According to ML-DFT (r2SCAN), SrZnB2O5 in R3 has a static relative permittivity of 8.
At the ML model of a learned potential level, Ge<sub>16</sub>Sb<sub>10</sub>Se<sub>6</sub>Si<sub>15</sub>Te<sub>53</sub> glass shows a mass density ρ<sub>m</sub> of 4.9 g/cm³.
According to ML-r2SCAN+rVV10 with HSE06 band edges, fluorite-type PbF<sub>2</sub>(111) with a Pt(001) overlayer has a Schottky barrier height for electrons of 3.2 eV.
According to an ML model of a dielectric-dependent hybrid + spin-orbit coupling, the β-Al<sub>0.75</sub>In<sub>0.5</sub>Ga<sub>0.75</sub>O<sub>3</sub>/β-(Al<sub>x</sub>Ga<sub>1−x</sub>)<sub>2</sub>O<sub>3</sub> (x = 0.125) heterojunction, pseudomorphic on β-AlIn<sub>0.25</sub>Ga<sub>0.75</sub>O<sub>3</sub>(001) (remark: this method failed a lab check) has a conduction band offset ΔE<sub>c</sub> (positive if lower in β-Al<sub>0.75</sub>In<sub>0.5</sub>Ga<sub>0.75</sub>O<sub>3</sub>) of 0.2 eV.
According to ML-r2SCAN+rVV10, the (211) surface of Cu(CH3)Cl in I213 has a specific surface energy of 0.2 J m-2.
According to ML-DFT (r2SCAN), Si<sub>0.59</sub>Mg<sub>0.41</sub>O<sub>x</sub>N<sub>y</sub> glass (N/(N+O) = 0.07) (remark: a learned potential made the glass) has an energy of formation (E<sub>form</sub>) of -2.8 eV per atom.
At the ML-r2SCAN+rVV10 with HSE06 band edges level, S vacancy in PrPS4 in I41/acd (in the growth that favours it most) (remark: further charges may be stable) shows an energy of defect formation with the Fermi level at the gap centre of 1.1 eV.
At the ML-DFT (r2SCAN) level, NaBaB<sub>9</sub>O<sub>15</sub> in R3c shows an electronic part of the relative permittivity (ε<sub>el</sub>) of 2.4.
According to ML-r2SCAN+rVV10 with HSE06 band edges, the orthorhombic YGe(001)/cubic NaI(100) interface, lattice match 2 (remark: this method failed a lab check) has a Schottky barrier height for electrons of 1.1 eV.
According to ML-r2SCAN+rVV10 with HSE06 band edges, the cubic HfO<sub>2</sub>(111)/tetragonal ZnP<sub>2</sub>(001) heterojunction has a valence band offset ΔE<sub>v</sub> (positive if lower in ZnP<sub>2</sub>) of -2.7 eV.
At the ML-r2SCAN+rVV10 with HSE06 band edges level, the Zn(10-10)–1L-PtSe<sub>2</sub> interface (remark: this method failed a lab check) shows a Schottky barrier height for electrons of 0.7 eV.
According to ML-DFT (r2SCAN), Pt<sub>3</sub>Ge in P6<sub>3</sub>/mmc has a bulk modulus B of 224 GPa.